Values estimated by a neural network for real and hypothetical materials (not first-principles results):

compound & space group & system & theory & remark & result \\
\hline
indium(III) arsenide (InAs) & F-43m, No. 216 & In and As on each other's sites, charge: 0 & ML-r²SCAN+rVV10 & - & E_f (close antisite pair) 2.91 eV \\
Ca2NiF6 & P-3, No. 147 & - & ML-r²SCAN+U & - & hole effective mass 21.6 m₀ \\
ZrPt3 & Pm-3m, No. 221 & (110) surface plane & ML-RPBE & - & ΔE_CO* (RPBE) -1.31 eV \\
Rb3YO3 & C2/m & - & ML-DFT (r2SCAN) & - & hole effective mass 8.2 m₀ \\
Al3Sc(111) on ZrO2(100) (polar orthorhombic hafnia structure) & - & - & ML-r²SCAN+rVV10 & this method failed a lab check & interfacial work of separation 1.48 J m-2 \\
Al(110) [Fm-3m]/BaCu2Se2(101) [Pnma] stack & - & - & ML-r²SCAN+rVV10 with HSE06 band edges & this method failed a lab check & electron Schottky barrier 0.83 eV \\
CrB on CdTe(110) & - & - & ML-r²SCAN with HSE06 band edges & this method failed a lab check & electron Schottky barrier -0.08 eV \\
film of Al3Sc(111) on α-silicon nitride-structured Si3N4(0001) & - & - & ML-r²SCAN+rVV10 & this method failed a lab check & interfacial work of separation 2.05 J m-2 \\
CrTc9P19Te & Pm, No. 6 & (10-1) surface plane & an ML model of the study of adsorption in HSE06 (starting from r²SCAN's structures) & - & DFT-HSE06 adsorption energy of atomic nitrogen 0.28 eV \\
BaTe(100) [Fm-3m] with an YVO4(100) [I41/amd] overlayer & - & - & ML-r²SCAN+rVV10 with HSE06 band edges & - & E_v(YVO4) - E_v(BaTe) -3.60 eV \\
Li2Ge3 & P-4c2, No. 116 & (112) surface plane, from the bulk band edges & ML-hybrid DFT (HSE06) & - & ionization energy 4.18 eV \\
film of Al3Sc(111) on Al-ended AlB2(0001) & - & - & ML-r²SCAN+rVV10 & this method failed a lab check & interfacial work of separation 2.35 J m-2 \\
RbYAgCl5 & C2/c, No. 15 & - & ML-r²SCAN+rVV10 & - & predicted band-gap energy 3.92 eV \\
V7Ag4Se10 & P63, No. 173 & - & ML-DFT (r2SCAN) & - & B_0 63 GPa \\
Ti4CP3 & P63/mmc, No. 194 & (0001) surface plane & ML-DFT (r2SCAN) & - & adsorption energy E_ads of H at the r2SCAN level -1.03 eV \\
crystalline Pt3Au on amorphous HfO2 & - & - & ML-DFT (r2SCAN) & a learned potential made the glass; this method failed a lab check & metal gate effective work function 5.34 eV \\
Hf4C3N & C2/m, No. 12 & - & ML-DFT (r2SCAN) & - & E_form -1.35 eV atom⁻¹ \\
V3W & Immm, No. 71 & - & ML-PBEsol + spin-orbit coupling & - & room-temperature resistivity 23.2 μΩ·cm \\
LaZn3P3 & Pnma, No. 62 & - & ML-r²SCAN, without spin-orbit coupling, over all directions & - & electron effective mass m* 0.39 m₀ \\
a-Sm0.7Ba0.3O1.35/Si stack & - & - & ML-r²SCAN with hybrid band edges & a learned potential made the glass; this method failed a lab check; 4f levels left out & E_c(Sm0.7Ba0.3O1.35) - E_c(Si) 1.26 eV \\
Cs4SrCd3F12 & Im-3m & - & ML-DFT (r2SCAN) & - & hole effective mass 1.26 m₀ \\
amorphous Si–Zr–B–O (16.1 at.% Si, 16.1 at.% Zr, 1.3 at.% B and 66.4 at.% O) & - & - & ML-r²SCAN with HSE06's shift & a learned potential made the glass; this method failed a lab check & predicted Tauc gap 5.58 eV \\
CaMnCl4 & P2/m, No. 10 & - & ML-r²SCAN+U & - & B_0 17.6 GPa \\
CdZnO2 & P-4m2, No. 115 & neutral O vacancy (VO), oxygen-rich environment & ML-hybrid DFT (HSE06) & - & E_form 2.61 eV \\